{"compound": "FePd4AlIn2", "space_group": "P4/mmm", "method": "ML-r2SCAN", "spin polarisation of current [%]": 41}
{"compound": "Li7Cu5P4", "space_group": "P1", "method": "ML-r2SCAN", "spin polarisation of current [%]": 20}
{"compound": "Y9Ti2Co12Ge6As12", "space_group": "Pm", "method": "ML-r2SCAN", "spin polarisation of current [%]": 12}
{"compound": "Sc7Cu3TeS6", "space_group": "R3m", "method": "ML-r2SCAN", "spin polarisation of current [%]": -2}
{"compound": "Eu8Pd3", "space_group": "R-3", "method": "ML-r2SCAN", "spin polarisation of current [%]": -20}
{"compound": "Sr8CuAg2", "space_group": "Cm", "method": "ML-r2SCAN", "spin polarisation of current [%]": -1}
{"compound": "V6Mn5Ga", "space_group": "Immm", "method": "ML-r2SCAN", "spin polarisation of current [%]": 33}
{"compound": "HgV2Te4", "space_group": "C2/m", "method": "ML-r2SCAN+rVV10", "spin polarisation of current [%]": -10}